ML-r2SCAN+rVV10 predicts that the Zn(0001)–1L ZrNCl interface has a unrelaxed work of separation of 0.31 J/m².
ML-r2SCAN predicts that the (112) face of Nb3RhN (Cmcm, no. 63) has a work function of 4.11 eV.
ML-r2SCAN+rVV10 with HSE06 band edges predicts that orthorhombic RuAs2(010)/orthorhombic Ag2SO4(001), fit 2 has a valence offset (film less substrate) of 1.05 eV.
ML-r2SCAN gives the (321) face of Na4Be3B3 (Im-3m, no. 229) a surface energy of 0.31 J/m2.
an ML model of a learned potential predicts that a-(SiO2)0.81(MgO)0.19 has a density of 2.29 g/cm³.
ML-RPBE gives the (0001) face of Fe3ZnSn2 (P6/mmm, no. 191) an adsorption energy of C by RPBE of 1.95 eV.
ML-r2SCAN predicts that Cu2RuO5 (P21/c, no. 14) has a phonon-limited resistivity at 300 K of 82 μΩ cm.
ML-r2SCAN predicts that KRbNpTaN4 (Cc, no. 9) has a mean electron mass of 3.6 m_e.
ML-HSE06 predicts that Ba2WP2 (C2/m, no. 12) has an estimated band gap of 0.00 eV.
ML-r2SCAN+rVV10 predicts that Zr2BN (Cmcm) has a shear modulus of 144 GPa.
ML-r2SCAN predicts that Zn4PPd9Rh (Fm-3m) has a bulk modulus of 173 GPa.
an ML model of an optimally tuned hybrid with spin-orbit coupling predicts that GaBP2 (Pmc21) has an estimated band gap of 1.43 eV.
ML-r2SCAN+rVV10 predicts that a-Li32Sn23Te45 (remark: a learned potential made the glass) has a density of 5.02 g/cm³.
ML-r2SCAN predicts that Ti3GaAu5 (Imm2, no. 44) has a shear modulus of 48.7 GPa.
ML-HSE06 gives a-Si28Sb10Se62 (remark: a learned potential made the glass) an estimated gap without tail states of 2.65 eV.
ML-r2SCAN+rVV10 gives a neutral oxygen vacancy (V_O) in AgZn2BO4 (I-42m, no. 121) (O-rich growth conditions) a defect formation energy of 3.71 eV.